# Predictions of a model fitted to DFT for possibly hypothetical materials

Crystal & Functional & Remark & Interfacial work of separation [J m⁻²] \\
\hline
cubic TaN(100)/TiSi₂(010) (Fddd) junction & ML-r2SCAN+rVV10 & this method failed a lab check & 2.34 \\